Machine-learning estimates, not calculations

* SiC (silicon carbide) [P6₃mc, #186], migration of the K_{Si}–V_{Si} pair, 4H, singly negative: ML-r2SCAN meta-GGA migration barrier 3.7 eV
* baddeleyite (zirconia), W–Mn defect pair (W_{Zr}–Mnᵢ): estimated HSE06 hybrid DFT binding energy E_b (isolated defects minus complex) for W_{Zr} (q = +2) + Mnᵢ (q = +1) ⇌ (W_{Zr}-Mnᵢ) (q = +3) 0.14 eV
* ZnO (zinc oxide) [P6₃mc, #186], diffusion of interstitial Co, wurtzite, singly positive: ML-predicted r2SCAN meta-GGA migration barrier 0.77 eV
* m-hafnium oxide, Ta–Cu defect pair (Ta_{Hf}–Cuᵢ): surrogate HSE06 hybrid DFT (remark: shallow levels aren't counted) (2+/+) defect level above the top of the valence band 4.17 eV
* diamond cubic Si [Fd-3m], Te on Si's site next to interstitial Cr: estimated HSE06 hybrid DFT (remark: shallow levels aren't counted) (+/0) defect level above the top of the valence band 1.1 eV
* monoclinic gallium oxide, vacancy–vacancy defect pair (V_{Ga}–V_{Ga}): ML-predicted HSE06 hybrid DFT (remark: shallow levels aren't counted) (3-/4-) defect level above the top of the valence band 2.5 eV
* corundum (alumina), Mn–Nb defect pair (Mn_{Al}–Nb_{Al}): ML-predicted HSE06 hybrid DFT (remark: shallow levels aren't counted) (2+/+) defect level above the top of the valence band 2.37 eV
* sinoite (disilicon dinitride oxide), Li–vacancy defect pair (Li_{Si}–V_{O}): ML-predicted HSE06 hybrid DFT (remark: shallow levels aren't counted) (2-/3-) defect level above the top of the valence band 4.45 eV
* tetragonal germanium dioxide, C–N defect pair (C_{O}–N_{O}): surrogate HSE06 hybrid DFT (remark: shallow levels aren't counted) (2-/3-) defect level below the bottom of the conduction band 0.28 eV
* GaAs (gallium arsenide) [F4̄3m, #216], diffusion of interstitial C, zinc-blende, doubly positive: ML-predicted HSE06 hybrid DFT migration barrier 1.08 eV
* alpha-quartz silica [P3₂21, #154], Ag–Li defect pair (Ag_{Si}–Liᵢ): ML-estimated HSE06 hybrid DFT binding energy E_b (isolated defects minus complex) for neutral defects 7.61 eV
* bixbyite indium oxide, Ba–Be defect pair (Ba_{In}–Beᵢ): ML-estimated HSE06 hybrid DFT (remark: shallow levels aren't counted) (2+/+) defect level above the top of the valence band 0.15 eV
* HfSiO4 [I41/amd], C on Hf's site next to Fe on Hf's site: ML-HSE06 hybrid DFT (remark: shallow levels aren't counted) (0/-) defect level below the bottom of the conduction band 5.55 eV
* zinc-blende InP [F-43m], Cl on P's site next to Ge on In's site: ML-HSE06 hybrid DFT (remark: shallow levels aren't counted) (2+/+) defect level above the top of the valence band 0.51 eV
* rutile SnO2 [P42/mnm], Mg on Sn's site next to interstitial H: surrogate HSE06 hybrid DFT binding energy E_b (isolated defects minus complex) for Mg_{Sn} (q = -1) + Hᵢ (q = +1) ⇌ (Mg_{Sn}-Hᵢ) (q = 0) 1.06 eV
* C-type scandium sesquioxide, complex formed by a Na substitutional on Sc and interstitial H: ML-predicted HSE06 hybrid DFT (remark: shallow levels aren't counted) (-/3-) defect level below the bottom of the conduction band 1.23 eV
* rock-salt magnesium oxide, B–Sr defect pair (B_{Mg}–Sr_{Mg}): ML-predicted HSE06 hybrid DFT (remark: shallow levels aren't counted) (0/-) defect level above the top of the valence band 6.01 eV
* rutile titanium dioxide [P4₂/mnm, #136], Ga–Ge defect pair (Ga_{O}–Ge_{Ti}): estimated HSE06 hybrid DFT binding energy E_b (isolated defects minus complex) for Ga_{O} (q = -1) + Ge_{Ti} (q = 0) ⇌ (Ga_{O}-Ge_{Ti}) (q = -1) 0.37 eV
* A-lanthanum oxide, N–Cl defect pair (N_{O}–Clᵢ): ML-HSE06 hybrid DFT (remark: shallow levels aren't counted) (2+/+) defect level above the top of the valence band 2.05 eV
* ceria (CeO2) [Fm-3m], Ti on Ce's site next to interstitial H: ML-estimated HSE06 hybrid DFT binding energy E_b (isolated defects minus complex) for Ti_{Ce} (q = 0) + Hᵢ (q = +1) ⇌ (Ti_{Ce}-Hᵢ) (q = +1) 0.62 eV
* c-boron nitride, complex formed by a Zn substitutional on B and interstitial Li: estimated HSE06 hybrid DFT (remark: shallow levels aren't counted) (+/0) defect level below the bottom of the conduction band 5.53 eV
* CuAu-I ordered InGaAs2 [P-4m2], Sr on Ga's site next to a vacancy of In, an ordered alloy: ML-predicted HSE06 hybrid DFT binding energy E_b (isolated defects minus complex) for Sr_{Ga} (q = 0) + V_{In} (q = 0) ⇌ (Sr_{Ga}-V_{In}) (q = 0) 1.28 eV
* InGaZnO₄ (IGZO) [P2/m, #10], Ge–Li defect pair (Ge_{Ga}–Li_{Zn}), compositionally ordered alloy: ML-HSE06 hybrid DFT binding energy E_b (isolated defects minus complex) for E_F = E_v + E_g/2 0.43 eV
* Y₃Al₅O₁₂ (YAG) [Ia3̄d, #230], diffusion of interstitial Zr, garnet, net charge +4: ML-predicted r2SCAN meta-GGA migration barrier 1.62 eV